Surrogate-model predictions

{"compound": "strontium orthovanadate (0001) on SrCu2O2 (100)", "method": "ML-r²SCAN+rVV10", "work of separation W_sep [J/m^2]": 1.13}